Rough figures, taken from calculations and perturbed at random.

The predicted binding energy of the complex for O_As⁻¹ + Te_As⁺¹ ⇌ (O_As-Te_As)⁰ (isolated defects minus complex) for O replacing As next to Te replacing As in zinc blende aluminum arsenide (remark: the host may rearrange around O_As–Te_As(0)), using approximate r²SCAN, is about 1.14 eV.
Based on approximate PBE0, the binding energy of the complex for Ta_Sn⁺¹ + Zn_Sn⁻² ⇌ (Ta_Sn-Zn_Sn)⁻¹ (isolated defects minus complex) for Ta replacing Sn next to Zn replacing Sn in cassiterite (stannic oxide) is estimated at about 1.5 eV.
According to approximate r²SCAN, the binding energy of the complex for Sn_Ga⁺¹ + Sn_Ga⁺¹ ⇌ (Sn_Ga-Sn_Ga)⁺² (isolated defects minus complex) for Sn on Ga's site next to Sn on Ga's site in zinc-blende GaAs (F-43m) equals about -0.21 eV.
Going by approximate HSE06, the binding energy of the complex for EF at the VBM (isolated defects minus complex) for Ga replacing Mg next to an O-site vacancy in periclase (magnesia) should be -1.06 eV.
For Ca replacing Ga next to Fe replacing Ga in β-gallium(III) oxide (C2/m, monoclinic), approximate HSE06 gives the binding energy of the complex for Ca_Ga⁰ + Fe_Ga⁰ ⇌ (Ca_Ga-Fe_Ga)⁰ (isolated defects minus complex) as about 0.36 eV.
Using approximate HSE06, we find that the binding energy of the complex for EF at midgap (isolated defects minus complex) for Al replacing Hf next to Ti replacing Hf in HfO₂ (hafnia) (Pca2₁, orthorhombic) is 0.14 eV.
Entry for Ta replacing Hf next to a Zr-site vacancy in HfZrO₄ (HZO) (Pc, monoclinic, ordered alloy) (remark: Ta_Hf–v_Zr can rearrange into a lower defect; v_Zr can rearrange into a lower defect): approximate PBE0 binding energy of the complex for Ta_Hf⁰ + V_Zr⁻⁴ ⇌ (Ta_Hf-V_Zr)⁻⁴ (isolated defects minus complex) = about 0.4 eV.
Estimated binding energy of the complex for Ba_Hf⁰ + V_O⁺² ⇌ (Ba_Hf-V_O)⁺² (isolated defects minus complex) for Ba replacing Hf next to an O-site vacancy in monoclinic hafnia (P2₁/c, monoclinic) (remark: the host may rearrange around Ba_Hf–v_O(+2); a lower state of Ba_Hf–v_O(+2) may be missing; the host may rearrange around Ba_Hf(0)) (approximate HSE06): about 1.3 eV.
As for a H interstitial next to a H interstitial in zincite (zinc(II) oxide), the binding energy of the complex for EF at the CBM (isolated defects minus complex) with approximate HSE06 comes out at 0.35 eV.
Estimated binding energy of the complex for Si_Al⁺¹ + Nᵢ⁻³ ⇌ (Si_Al-Nᵢ)⁻² (isolated defects minus complex) for Si on Al's site next to interstitial N in wurtzite AlN (P63mc) (remark: the host may rearrange around Si_Al–N_i(-2)) (approximate r²SCAN): 2.24 eV.
For B replacing Al next to a native N interstitial in wurtzite aluminum nitride (remark: the host may rearrange around B_Al–N_i(-3); B_Al–N_i(-3) may not be converged), the binding energy of the complex for B_Al⁰ + Nᵢ⁻³ ⇌ (B_Al-Nᵢ)⁻³ (isolated defects minus complex) expected from approximate r²SCAN is about 1.51 eV.
Evaluating the binding energy of the complex for EF at the CBM (isolated defects minus complex) for As replacing N next to a Ga-site vacancy in hexagonal gallium(III) nitride (remark: As_N–v_Ga can rearrange into a lower defect) with approximate HSE06 gives 2.05 eV.
When Ga replacing Hf next to Mg replacing Hf in HfZrO₄ (HZO) (Pc, monoclinic, ordered alloy) (remark: the host may rearrange around Ga_Hf–Mg_Hf(+1); the host may rearrange around Mg_Hf(+1); a lower state of Mg_Hf(+1) may be missing) is treated with approximate r²SCAN, the binding energy of the complex for Ga_Hf⁰ + Mg_Hf⁺¹ ⇌ (Ga_Hf-Mg_Hf)⁺¹ (isolated defects minus complex) is about 1.22 eV.
Here the binding energy of the complex for Oᵢ⁻² + Oᵢ⁰ ⇌ (Oᵢ-Oᵢ)⁻² (isolated defects minus complex) for a native O interstitial next to a native O interstitial in baddeleyite-type hafnia is given by approximate r²SCAN as 0.5 eV.
Approximate r²SCAN puts the binding energy of the complex for Ga_Si⁻¹ + S_C⁺¹ ⇌ (Ga_Si-S_C)⁰ (isolated defects minus complex) for Ga replacing Si next to S replacing C in 4H-silicon carbide at about 1.44 eV.
